Estimates from a network trained on simulations for materials that may not exist (not first-principles results):

junction between InxAl1−xP (x = 0.9375) and InxAl1−xAs (x = 0.3125) (substrate: Zn0.625Cd0.375Se(001)) by ML-HSE06+SOC → predicted band gap of the second layer 1.9 eV
junction between InAs1−xPx (x = 0.25) and In0.6875Ga0.3125As0.4375Sb0.5625 (substrate: InP(001)) by ML-HSE06+SOC → predicted band gap of the second layer 0.19 eV
Si0.5625Ge0.4375/Al0.875Ga0.125As0.8125P0.1875 on In0.344Ga0.656P(001) by ML-HSE06+SOC → predicted band gap of the second layer 1.9 eV
AlAs0.4375Sb0.5625/In0.1875Al0.8125As0.4375Sb0.5625 on AlAs0.4375Sb0.5625(001) by ML-HSE06+SOC → predicted band gap of the second layer 1.5 eV
junction between In0.0625Al0.5Ga0.4375As and InxAl1−xAs (x = 0.5) (substrate: GaAs(001)) by ML-HSE06+SOC → predicted band gap of the second layer 1.5 eV
junction between InxAl1−xAs (x = 0.875) and AlxGa1−xSb (x = 0.5) (substrate: GaSb(001)) by ML-HSE06+SOC → predicted band gap of the second layer 1.2 eV
junction between InxAl1−xP (x = 0.5625) and Ge (substrate: GaAs(110)) by ML-HSE06+SOC → predicted band gap of the second layer 0.7 eV
junction between InxGa1−xP (x = 0.4375) and AlAs1−xSbx (x = 0.9375) (substrate: AlAs0.375Sb0.625(001)) by ML-HSE06+SOC → predicted band gap of the second layer 1.3 eV
junction between InAs and In0.8125Al0.1875As0.75P0.25 (substrate: AlAs(001)) by ML-HSE06+SOC → predicted band gap of the second layer 1.0 eV
junction between InxGa1−xAs (x = 0.875) and Si1−xGex (x = 0.25) (substrate: In0.25Ga0.75As(110)) by ML-HSE06+SOC → predicted band gap of the second layer 0.64 eV
junction between InP and Hg0.0625Mg0.9375S0.8125Se0.1875 (substrate: In0.75Al0.25As(001)) by ML-HSE06+SOC → predicted band gap of the second layer 3.1 eV
CdS0.25Te0.75/InAs0.75P0.25 on GaSb(001) by ML-HSE06+SOC → predicted band gap of the second layer 0.44 eV
junction between Ge and GaAs1−xPx (x = 0.4375) (substrate: InP(110)) by ML-HSE06+SOC → predicted band gap of the second layer 0.7 eV
junction between InxGa1−xAs (x = 0.625) and In0.375Ga0.625As0.125Sb0.875 (substrate: InP(001)) by ML-HSE06+SOC → predicted band gap of the second layer 0.33 eV
junction between AlxGa1−xSb (x = 0.4375) and AlAs1−xSbx (x = 0.625) (substrate: GaSb(001)) by ML-HSE06+SOC → predicted band gap of the second layer 1.3 eV
junction between Ge and AlxGa1−xAs (x = 0.8125) (substrate: Ge0.90625Sn0.09375(001)) by ML-HSE06+SOC → predicted band gap of the second layer 1.7 eV
junction between AlP and AlxGa1−xAs (x = 0.875) (substrate: In0.25Ga0.75As(001)) by ML-HSE06+SOC → predicted band gap of the second layer 1.8 eV
junction between InxGa1−xP (x = 0.9375) and InxGa1−xAs (x = 0.75) (substrate: In0.6875Ga0.3125As(001)) by ML-HSE06+SOC → predicted band gap of the second layer 0.42 eV
junction between Hg0.5Zn0.125Mg0.375S0.375Se0.5Te0.125 and In0.75Al0.25As0.6875P0.3125 (substrate: InP(110)) by ML-HSE06+SOC → predicted band gap of the second layer 1.2 eV
junction between InxGa1−xP (x = 0.625) and InP (substrate: In0.5625Ga0.4375P(001)) by ML-HSE06+SOC → predicted band gap of the second layer 1.4 eV
InAs/In0.75Al0.125Ga0.125As0.75Sb0.25 on InAs(001) by ML-HSE06+SOC → predicted band gap of the second layer 0.31 eV
In0.5Al0.0625Ga0.4375As/AlAs0.25Sb0.75 on In0.375Al0.625As(110) by ML-HSE06+SOC → predicted band gap of the second layer 1.0 eV
junction between In0.375Ga0.625As0.125Sb0.875 and AlP (substrate: GaSb(001)) by ML-HSE06+SOC → predicted band gap of the second layer 0.8 eV
In0.8125Ga0.1875As/Zn0.5Mg0.5Se on AlAs0.4375Sb0.5625(001) by ML-HSE06+SOC → predicted band gap of the second layer 2.6 eV
junction between In0.125Al0.3125Ga0.5625As and In0.4375Al0.3125Ga0.25P (substrate: GaAs(001)) by ML-HSE06+SOC → predicted band gap of the second layer 2.2 eV
In0.125Ga0.875As/Cd0.0625Mg0.9375S0.6875Se0.3125 on GaAs(001) by ML-HSE06+SOC → predicted band gap of the second layer 3.7 eV
junction between ZnxCd1−xSe (x = 0.5625) and Ge (substrate: GaAs(001)) by ML-HSE06+SOC → predicted band gap of the second layer 0.7 eV
junction between InxAl1−xAs (x = 0.8125) and Hg0.3125Mg0.6875S0.625Te0.375 (substrate: InP(001)) by ML-HSE06+SOC → predicted band gap of the second layer 1.6 eV
In0.625Al0.375As0.8125Sb0.1875/Al0.125Ga0.875As0.125Sb0.875 on GaSb(001) by ML-HSE06+SOC → predicted band gap of the second layer 0.61 eV
Al0.6875Ga0.3125As/In0.3125Al0.6875As0.6875P0.3125 on AlAs(001) by ML-HSE06+SOC → predicted band gap of the second layer 1.9 eV
junction between In0.1875Al0.75Ga0.0625N and InxAl1−xN (x = 0.1875) (substrate: GaN(0001)) by ML-HSE06+SOC → predicted band gap of the second layer 3.8 eV
junction between InxGa1−xP (x = 0.75) and In0.125Al0.3125Ga0.5625As0.75P0.25 (substrate: In0.625Al0.375As(001)) by ML-HSE06+SOC → predicted band gap of the second layer 1.1 eV